Learned estimates of DFT results for materials that may not exist

formula & space group & case & functional & formation energy E_f [eV] \\
\hline
NbFe₄Sn & F-43m & neutral vacancy on the Sn sublattice, Sn-rich chemical potentials & ML-r²SCAN & 2.4 \\
LaGa₃O₃ & R3m & neutral vacancy on the O sublattice, O-rich chemical potentials & ML-r²SCAN & 4.6 \\
RbBa2In4As5 & C2 & neutral As vacancy, As-rich & ML-r²SCAN & 2.0 \\
Sn3GeTe4 & R3m & neutral Te vacancy, Te-rich & ML-r2SCAN+rVV10 & 2.1 \\
Co3Sn3As4 & Pbca & neutral Sn vacancy, Sn-rich & ML-r2SCAN+rVV10 & 1.8 \\
Sc₂Si₂O₇ & P2₁/c & neutral vacancy on the O sublattice, O-rich chemical potentials & ML-r²SCAN & 5.8 \\
SnVO₃ & P4mm & neutral vacancy on the vanadium sublattice, V-rich chemical potentials & ML-r2SCAN+U & 3.2 \\
ordered Mg₀.₇₅Zn₀.₂₅S & I-42m & neutral vacancy on the S sublattice, S-rich chemical potentials & ML-r²SCAN & 4.5 \\
RbKZrSe₃ & P2₁/m & neutral vacancy on the Se sublattice, Se-rich chemical potentials & ML-r2SCAN+rVV10 & 3.8 \\
HgRuO₃ & P-1 & neutral vacancy on the Hg sublattice, Hg-rich chemical potentials & ML-r²SCAN & 1.5 \\
Ba₃CoOsO₆ & C2/c & neutral vacancy on the O sublattice, O-rich chemical potentials & ML-r2SCAN+U & 4.6 \\
RbBaRhH6 & F-43m & neutral Rh vacancy, Rh-rich & ML-r²SCAN & 3.0 \\
MgGa₂Te₄ & Pc & neutral vacancy on the Ga sublattice, Ga-rich chemical potentials & ML-r²SCAN & 2.8 \\
Hf2ZrNi4Bi4 & I-42m & neutral Ni vacancy, Ni-rich & ML-r²SCAN & 1.3 \\
BaLa₂Se₃ & P-3m1 & neutral vacancy on the Se sublattice, Se-rich chemical potentials & ML-r2SCAN+rVV10 & 5.1 \\
Sr3AlP3 & P63/m & neutral Sr vacancy, Sr-rich & ML-r²SCAN & 5.0 \\